Estimated by a model fitted to DFT

Crystal & Symmetry & System & Theory & Remark & Result \\
\hline
monoclinic hafnium oxide & P2$_{1}$/c, no. 14 & complex of a Sr dopant on a Hf site and an As dopant on an O site & ML-estimated HSE06 hybrid DFT & shallow levels aren't counted & (1+/3+) level relative to the valence band maximum 2.25 eV \\
4H-silicon carbide & - & complex of a Se dopant on a C site and a Re dopant on a C site & ML-HSE06 hybrid DFT & shallow levels aren't counted & (1+/2+) level's depth below the conduction band minimum 1.25 eV \\
monoclinic zirconia & P2$_{1}$/c, no. 14 & complex of interstitial Fe and a La dopant on a Zr site & surrogate HSE06 hybrid DFT & - & pair binding energy for La$_\text{Zr}$′ + Fe$_\text{i}$′ → (La$_\text{Zr}$–Fe$_\text{i}$)′′ (positive means attraction) 0.21 eV \\
AlN (aluminum nitride) & - & complex of a Se dopant on a N site and a N antisite on the Al site & estimated HSE06 hybrid DFT & shallow levels aren't counted & (2+/3+) level relative to the valence band maximum 0.54 eV \\
rhombohedral lanthanum aluminate & - & complex of interstitial N and a Ca dopant on a La site & surrogate HSE06 hybrid DFT & shallow levels aren't counted & (1-/0) level relative to the valence band maximum 2.54 eV \\
zinc-blende ZnS & F-43m & F on S's site next to Li on Zn's site & ML-predicted HSE06 hybrid DFT & - & pair binding energy for F$_\text{S}^{•}$ + Li$_\text{Zn}$′ → (F$_\text{S}$–Li$_\text{Zn}$)$^{×}$ (positive means attraction) 1.11 eV \\
cubic yttrium oxide & - & complex of interstitial K and a Be dopant on an Y site & ML-predicted HSE06 hybrid DFT & - & pair binding energy for Fermi energy at mid-gap (positive means attraction) 1.04 eV \\
bixbyite indium oxide & - & complex of a Ti dopant on an In site and an In antisite on the O site & ML-estimated HSE06 hybrid DFT & shallow levels aren't counted & (1+/2+) level relative to the valence band maximum 1.8 eV \\
sinoite (disilicon dinitride oxide) & - & complex of interstitial Co and a Be dopant on a Si site & ML-HSE06 hybrid DFT & - & pair binding energy for neutral defects (positive means attraction) 6.83 eV \\
alpha-alumina & - & complex of interstitial N and a Si dopant on an Al site & surrogate HSE06 hybrid DFT & - & pair binding energy for neutral defects (positive means attraction) 4.85 eV \\
Ge (germanium) & - & complex of interstitial Co and In at a substitutional site & ML-estimated HSE06 hybrid DFT & - & pair binding energy for neutral defects (positive means attraction) 1.13 eV \\
2H-molybdenum disulfide & P6$_{3}$/mmc, no. 194 & complex of an Y dopant on a Mo site and a K dopant on a Mo site & surrogate HSE06 hybrid DFT & shallow levels aren't counted & (0/1+) level's depth below the conduction band minimum 1.36 eV \\